Surrogate-model predictions

Crystal, Case, Functional, Result
monoclinic HfO2, (Cr_{i}–Mg_{Hf}) defect complex, ML-predicted DFT-HSE06, binding energy (positive if they attract) (Fermi level at mid-gap) 1.89 eV
4H-SiC, (Fe_{i}–N_{C}) defect complex, ML-DFT-HSE06, binding energy (positive if they attract) (Fermi level at the conduction band's bottom) 0.32 eV